Surrogate-model predictions

Formula	Space group	System	Functional	Result
Si	Fd-3m	Ga hopping via vacancies, diamond-cubic, on Si's site, paired with a vacancy of Si, charge -2	ML-r2SCAN	kinetic barrier to long-range diffusion 1.29 eV
zinc-blende ZnTe	-	Hf on the Zn site paired with a Zn vacancy, q = 0	surrogate r2SCAN	migration barrier 1.46 eV
SnO2	P42/mnm	Hf on interstitial sites [+2], rutile	estimated r2SCAN	hopping barrier for long-range diffusion 1.78 eV
wurtzite ZnO	-	interstitially diffusing N [+3]	surrogate r2SCAN	kinetic barrier to long-range diffusion 1.23 eV
ZnSe	F-43m	Ta(Zn) diffusing via V(Zn) carrying total charge +1, zinc-blende	ML-estimated r2SCAN	migration energy 1.77 eV
SiC	F-43m	P on interstitial sites in charge state +3, 3C	ML-predicted r2SCAN	diffusion barrier 2.9 eV
InP	F-43m	interstitial Al diffusion, zinc-blende, charge +3	surrogate HSE06	migration barrier 1.52 eV
orthorhombic YF3	-	Sn_i with charge +4	surrogate HSE06	long-range migration barrier 2.16 eV